Estimates from a network trained on simulations.

Ga23Fe6 (R3m) by ML-DFT-r2SCAN -> energy of formation 0.01 eV/atom
orthorhombic HfSnS3 (#62), neutral S vacancy, S-rich chemical potentials by ML-DFT-r2SCAN -> defect formation energy 2.92 eV